Surrogate-model predictions

compound	symmetry	case	theory	migration barrier [eV]
3C-SiC	F-43m	migration of the S interstitial, -2 charge state	surrogate DFT-r2SCAN	1.88
HfO2	Pca21	N migration by the interstitial mechanism, polar orthorhombic, charge -3	estimated DFT-r2SCAN	1.33